Approximate values: calculated results with some random noise added.

We consider a pair made of a substitutional aluminum dopant and a substitutional beryllium dopant in diamond (carbon), for which the approximate HSE06 hybrid DFT Eb for neutral defects (> 0 is attractive) is about 5.22 eV.
According to approximate HSE06 hybrid DFT, the Eb for neutral defects (> 0 is attractive) for S on Ge's site next to interstitial F in diamond-cubic Ge (Fd-3m) equals about 1.54 eV.
The value we adopt for the approximate HSE06 hybrid DFT Eb for neutral defects (> 0 is attractive) of a pair made of lithium at the beryllium position and an oxygen vacancy defect in wurtzite beryllium oxide (P63mc, #186) is 4.16 eV.
For the Eb for neutral defects (> 0 is attractive) of a pair made of tin at the indium position and a hydrogen interstitial defect in IGZO (P2/m, #10, alloy with ordered site occupancy), approximate HSE06 hybrid DFT yields -0.63 eV.
Approximate HSE06 hybrid DFT predicts the Eb for neutral defects (> 0 is attractive) for a pair made of indium at the zinc position and lithium at the zinc position in B4 zinc oxide (remark: a level of Li_Zn(0) may be missing; Li_Zn probably holds its hole too weakly here) to be about 3.12 eV.
At the approximate HSE06 hybrid DFT level, the Eb for neutral defects (> 0 is attractive) for a pair made of calcium at the hafnium position and fluorine at the oxygen position in monoclinic hafnium oxide (remark: the host may rearrange around Ca_Hf(0)) is about 4.68 eV.
When a pair made of beryllium at the boron position and sulfur at the nitrogen position in c-boron nitride is treated with approximate HSE06 hybrid DFT, the Eb for neutral defects (> 0 is attractive) is about 6.57 eV.
If you need the Eb for neutral defects (> 0 is attractive) for a pair made of a substitutional boron dopant and a substitutional platinum dopant in diamond cubic silicon (Fd-3m, #227), approximate HSE06 hybrid DFT gives about 0.74 eV.
